Compound & Symmetry & Case & Method & Ionisation energy [eV] \\
\hline
Au1 Cs2 Te1 & No. 155 & (10$\bar{1}$4) face & ML-r²SCAN & 3.08 \\
Ba2 Br1 F7 Zn2 & No. 11 & (100) face & ML-r²SCAN & 6.69 \\
O4 Si1 Zr1 & No. 141 & (100) face & ML-r²SCAN & 7.75 \\
RbGaSnF6 & P3 & (01-12) surface & ML-r²SCAN & 6.85 \\
Na4 Se3 Te1 Ti1 & No. 4 & (11$\bar{1}$) face & ML-r2SCAN+rVV10 & 4.76 \\
Ca2CdF6 & I4/mmm & (103) surface & ML-r2SCAN+rVV10 & 8.35 \\
C9H16CuN2O7 & P-1 & (11-2) surface & ML-r2SCAN+rVV10 & 5.70 \\
Sb1 Se4 U1 & No. 10 & (001) face & ML-r2SCAN+rVV10 & 5.71 \\